Estimated by a model fitted to DFT

Compound; Method; Remark; Result
tetragonal Mo2B(001)/monoclinic ZrTe3(001) junction; ML-estimated r2SCAN+rVV10; -; work of interfacial separation 2.55 J/m^2
cubic YZn(111)/rhombohedral SnSb2Te4(0001) junction; ML-estimated r2SCAN+rVV10; this method failed a lab check: work of separation; work of interfacial separation 2.34 J/m^2
orthorhombic TaNi3(010)/orthorhombic La4O4Se3(100) junction; ML-estimated r2SCAN+rVV10; this method failed a lab check: work of separation; work of interfacial separation 2.03 J/m^2
Co2Si-structured Ni2Si(101) covered by Sc(0001); ML-estimated r2SCAN+rVV10; this method has passed no lab check, and failed one on pairs that react; work of separation (WoS) 4.01 J/m^2